formula & functional & remark & unrelaxed work of separation [J/m²] \\
\hline
Fe3Nb on amorphous ZrO2 with 2 O/nm² between them & ML-r2SCAN & a learned potential made the glass & 3.24 \\
a-HfO2–FeNi interface & ML-r2SCAN & a learned potential made the glass & 2.00 \\